ML-DFT-r2SCAN gives Mg3TiMo3N8 in R-3m a spectral width of the hyperbolic regime of 0.39 eV. ML-r²SCAN with spin–orbit coupling predicts that SnSi2S6 in C2/c has a spin-splitting coefficient αVB of 0.000 eV Å. ML-DFT-r2SCAN gives Co4C5Ag in P4/mmm, no. 123 a Re εr at 633 nm wavelength of 0. ML-DFT-r2SCAN predicts that SrPtAl3 in Pnma, no. 62 has a L* value of 77. ML-r²SCAN+U predicts that MgFe2(MoO4)2 in P1, no. 1 has a ΔE to next VB (same spin) of 0.11 eV. ML-r²SCAN+U shifted to the HSE06 gap gives MgMn5Ti(ClO4)6 in P-1, no. 2 a n(589 nm) of 2.1. ML-DFT-r2SCAN predicts that SrCaMgF6 in P-31c, no. 163 has a predicted minimum direct band gap with spin-orbit coupling of 7.7 eV. ML-DFT-r2SCAN predicts that Ta6TiPt5 in Immm, no. 71 has a total DOS at the Fermi energy of 0.7 per eV per atom. ML-r²SCAN+U and HSE06 gives CoNbO4 in P2_1/c, no. 14 a frequency of the most intense IR-active phonon of 380 cm-1. ML-r²SCAN+rVV10 shifted to the HSE06 gap predicts that SrCd3In8Ge4N16 in Pmn2_1, no. 31 has a refractive index n (λ → ∞) of 2.4. ML-r²SCAN shifted to the HSE06 gap with spin–orbit coupling gives NaHgP3O9 in P-1, no. 2 a predicted absorption edge offset above Eg of 0.49 eV. ML-DFT-r2SCAN predicts that Ca6La3Zn2Ni4Pt21 in R-3m has a total DOS at the Fermi energy of 0.49 per eV per atom.